Values estimated by a neural network for possibly hypothetical materials (not first-principles results).

Within ML-DFT (r2SCAN), La2Sb3Ge2 in C2/m is found to have a density of states at the Fermi energy of 0.287 per eV per atom.

Within ML-r²SCAN shifted to the HSE06 gap+SOC, rhombohedral CsTlB2H8 in R-3 is found to have a refractive index extrapolated to infinite wavelength of 1.70.

tetragonal Pb4In4GeS12 in P-42_1c was studied in ML-r²SCAN shifted to the HSE06 gap, where its estimated absorption onset energy minus bandgap equals 0.165 eV.

monoclinic SrAl3Ge2 in C2/m was studied in ML-DFT (r2SCAN), where its elastic tensor component C13 equals 33 GPa.

Within ML-DFT (r2SCAN), cubic La6NiRuIn2 in Fm-3m is found to have an abs. cross section per particle volume (small sphere in water, 400–700 nm) of 18.8 μm²/μm³.

Within ML-DFT (r2SCAN), Tl2(LaO3)(OH) in P21 is found to have an average LO phonon energy of 40.3 meV.

Within ML-r²SCAN+SOC, trigonal ThAgAsH in P3m1 is found to have an α (VB spin splitting) of 0.3056 eV Å.

Within ML-hybrid DFT (HSE06), the H interstitial (H_{i}) in orthorhombic Cs2ZrSnTe4 in Pbcm (remark: further charges may be stable) is found to have a transition level ε(0/+) measured down from the CBM of 0.54 eV.

Within ML-r²SCAN+SOC, RbHgRhF6 in Imma is found to have a SOC-induced valence-band spin splitting of 0.00 meV.

orthorhombic Fe5Se6Te2 in Cmcm was studied in ML-DFT (r2SCAN), where its elastic tensor component C33 equals 53 GPa.

Fm-3m NaCl(100) on C2/c SrAl4O7(100) was studied in ML-r²SCAN+rVV10, where its minimum interfacial distance equals 2.25 Å.

Within ML-r²SCAN+U, monoclinic Sr7ZnW16O48 in Cm is found to have an elastic tensor component C13 of 57 GPa.

Ba3In2HCl7 in Cm was studied in ML-r²SCAN and r²SCAN+rVV10, where its ionic dielectric constant ε_ion equals 9.4.

Within ML-DFT (r2SCAN), the (10-12) surface of Rb2Si4O9 in P63/m is found to have a mean in-plane tensile surface stress of 0.72 N/m.

hexagonal Al7Cu6AgO17 in P6_3/mmc was studied in ML-r²SCAN+SOC, where its conduction-band spin splitting equals 0.0 meV.

tetragonal Ti5C4H in I4/m was studied in ML-DFT (r2SCAN), where its Ranganathan–Ostoja-Starzewski anisotropy index equals 0.045.